Estimates, from a fitted model

Columns: ML-estimated shear sound velocity [km/s]; ML-estimated enthalpy of formation ΔH_f [eV/atom]; ML-estimated thermal expansion coefficient [10⁻⁶/K]
Cd₂Zn₂CSe₂O₁₀: 2.13, -1.37, 16.9
Zn0.74Fe0.18Mn0.024Mg0.056Al1.99O4 (space group Fd-3m): 4.81, -3.05, 6.4
Cd₀.₁₂Mg₁.₈₈Si₀.₄₄Sn₀.₅₅Bi₀.₀₁: 3.30, -0.24, 15.2
FeTiP: 4.32, -1.03, 10.5
Mg₂Si₀.₄₁₆₅Pd₀.₀₇₃₅Sn₀.₅Sb₀.₀₁: 3.45, -0.27, 15.6
BeGa2O4 (space group Pnma): 4.44, -2.52, 7.8
tetragonal Ag₃SbIr₄ (space group No. 121): 1.88, 0.14, 9.8
Cu₂Ga₀.₀₄Ge₀.₉₆Se₃: 2.03, -0.30, 9.5